In place of calculations or measurements, all entries below give a machine-learned model's estimate of what the named method would yield. Some random noise has been added.

For reference, the surrogate hybrid DFT (HSE06) binding energy for a single N adatom adjacent to a single Sn atom replacing W in monolayer WSe2 (remark: all defects neutral) is about 0.56 eV.
In the surrogate hybrid DFT (HSE06) description of the Co–Ag complex (Co$_{\mathrm{In}}$–Ag$_{\mathrm{i}}$) in CuAu-I ordered InGaAs$_2$ (ordered alloy), the pair binding energy (positive means attraction) for neutral pair from neutral constituents is 0.5 eV.
For reference, the surrogate hybrid DFT (HSE06) pair binding energy (neutral pair from neutral constituents, energy released on pairing) for a vacancy of La next to interstitial Li in hexagonal La2O3 (P-3m1) is about 5.33 eV.
For a defect pair of a native O interstitial and vanadium substituting for Ge in rutile germania, we find the surrogate hybrid DFT (HSE06) E$_{bind}$ for neutral defects (energy cost of separating the pair) to be 2.4 eV.
When Cl on the Se sublattice next to N substituting for Se in monolayer WSe2 is treated with surrogate hybrid DFT (HSE06), the defect-pair binding energy (all species neutral, positive for attraction) is 1.9 eV.
For the pair binding energy (positive = bound) for neutral pair from neutral constituents for the Mo_i–S_O center in monoclinic HfO2, the surrogate hybrid DFT (HSE06) value is 0.9 eV.
Estimated binding energy (positive if they attract) (between neutral defects) for a defect pair of Li replacing Ga and Bi replacing P in GaP (surrogate hybrid DFT (HSE06)): about 0.5 eV.
The association energy for neutral defects (positive means attraction) for the Hf–Cl complex (Hfᵢ–Clᵢ) in 4H-SiC, according to surrogate hybrid DFT (HSE06), is 2.2 eV.
Surrogate hybrid DFT (HSE06) puts the binding energy (positive if they attract) (between neutral defects) for Au_i-H_P in GaP at 3.00 eV.
If you need the association energy (neutral defects, positive = bound) for Na on Mo's site next to interstitial S in 2H-MoS2 (P63/mmc), surrogate hybrid DFT (HSE06) gives about 1.5 eV.
Surrogate hybrid DFT (HSE06) | Li on Ga's site next to P on As's site in zinc-blende GaAs (F-43m) | binding energy (positive if they attract) (between neutral defects) | 0.48 eV
Estimated binding energy (positive if they attract) (between neutral defects) for the Ba_W-P_S complex in tungstenite (tungsten disulfide) (P63/mmc, No. 194) (surrogate hybrid DFT (HSE06)): about 0.5 eV.
Surrogate hybrid DFT (HSE06) predicts the binding energy (positive if they attract) (between neutral defects) for the (Bi_Ga + Pd_Ga) complex in CuAu-I ordered InGaAs2 (P-4m2, ordered alloy) to be 0.65 eV.
If you need the association energy for neutral defects (energy cost of separating the pair) for the Ca_Si-Br_O complex in zircon (ZrSiO4), surrogate hybrid DFT (HSE06) gives 7.4 eV.
For reference, the surrogate hybrid DFT (HSE06) E_bind for neutral defects (energy released on pairing) for interstitial Pd neighboring interstitial vanadium in zincblende BN is about 3.54 eV.
The association energy (energy released on pairing, with all species neutral) for a single Co adatom as a nearest neighbour of a vacancy on the Mo sublattice in monolayer MoTe2, according to surrogate hybrid DFT (HSE06), is 2.8 eV.
